ML-r2SCAN, quasi-harmonic to first order predicts that LiCu4InSi6 [P-42m] has a r²SCAN orientation-averaged coefficient of linear thermal expansion at 300 K of 13.4 ×10⁻⁶ K⁻¹. ML-r2SCAN, quasi-harmonic to first order gives monoclinic Zn6In3Co4Rh4 [P2/c] a r²SCAN orientation-averaged coefficient of linear thermal expansion at 300 K of 14.0 ×10⁻⁶ K⁻¹. ML-r2SCAN+U predicts that Ba2CrTaO6 [P63/mmc] has an αV/3 at 300 K of 8.9 ×10⁻⁶ K⁻¹. ML-r2SCAN, quasi-harmonic to first order predicts that orthorhombic Fe5Zn3Ge2 [Cmcm] has a r²SCAN orientation-averaged coefficient of linear thermal expansion at 300 K of 15.4 ×10⁻⁶ K⁻¹. ML-r2SCAN gives orthorhombic Mo2CoC2 [Immm] an αV/3 at 300 K of 6.0 ×10⁻⁶ K⁻¹. ML-r2SCAN, quasi-harmonic to first order gives monoclinic NiCo3B4 [Pm] a r²SCAN orientation-averaged coefficient of linear thermal expansion at 300 K of 8.4 ×10⁻⁶ K⁻¹. ML-r2SCAN, quasi-harmonic to first order gives orthorhombic BaReO4Cl [Pmn2_1] a r²SCAN orientation-averaged coefficient of linear thermal expansion at 300 K of 20.0 ×10⁻⁶ K⁻¹. ML-r2SCAN gives hexagonal TaC [P-6m2] an αV/3 at 300 K of 4.7 ×10⁻⁶ K⁻¹.